Surrogate-model predictions

formula  space group  case  method  remark  E_C − ε(+1/0) [eV]
HfO2  Pca21  nearest-neighbour pair of one La atom in place of a host Hf atom and the F-on-O substitution  ML-estimated HSE06  shallow levels aren't counted  5.52